Estimates, from a fitted model

Columns: ML-estimated volume per atom [Å³ per atom]; ML-estimated melting point T_m [K]
Li<sub>3</sub>As<sub>5</sub>O<sub>14</sub>: 11.06 1100
KNaCu<sub>2.98</sub>Co<sub>0.02</sub>S<sub>3</sub>O<sub>13</sub>: 12.52 1000
V13H3F2Tb2S2: 12.82 1700
CsCoBr<sub>3</sub>: 31.1 810
CoH<sub>9</sub>S<sub>3</sub>N<sub>6</sub>: 10.48 410
RbVMg3: 30.0 840
SbSeI3F6: 24.2 440
Rb<sub>3</sub>AgBr<sub>5</sub>: 36.2 720
NaHoH<sub>2</sub>Se<sub>2</sub>O<sub>9</sub>: 12.71 900
Ag<sub>3</sub>BH<sub>9</sub>C<sub>3</sub>S<sub>3</sub>: 12.54 510
La<sub>2</sub>AuO: 22.9 1800
LiPdCl3O9 (P-1): 14.12 450
Bi<sub>5</sub>Cu<sub>3</sub>Cl<sub>12</sub>: 26.3 560
Tl<sub>4</sub>Re<sub>6</sub>C<sub>5</sub>S<sub>8</sub>Br<sub>10</sub>: 25.7 700
CsK<sub>2</sub>Li<sub>4</sub>B<sub>7</sub>O<sub>14</sub>: 11.89 1100
Cd2P6H4C4S3O4: 16.73 600
LuH<sub>2</sub>TeNO<sub>7</sub>: 11.66 830
RhSeF: 16.19 1200
ZrH<sub>2</sub>IF<sub>5</sub>: 17.40 520
Ag<sub>3</sub>C<sub>2</sub>ClH<sub>8</sub>N<sub>4</sub>S<sub>2</sub> (#14): 12.74 520
Sr4Mo4S11: 21.3 1500
RbPt<sub>4</sub>O<sub>8</sub>: 13.83 1600
Zn<sub>2</sub>S<sub>2</sub>Ge<sub>3</sub>H<sub>10</sub>N<sub>2</sub>: 13.67 540
CuH<sub>8</sub>C<sub>3</sub>NF<sub>2</sub> (#14): 8.86 400
Li<sub>3</sub>FeO<sub>3</sub>: 9.56 1300
CaNa<sub>2</sub>: 41.0 500
As3Cd5ClO12: 14.10 1400
Cs<sub>6</sub>Mo<sub>11</sub>O<sub>36</sub>: 17.79 940
ZnLaCo<sub>5</sub>O<sub>10</sub>: 10.31 1800
HfCo<sub>2</sub>Zn: 13.66 1700
K2NiH6C4N4O3: 12.87 660
LaN<sub>5</sub>IO<sub>11</sub>: 15.30 570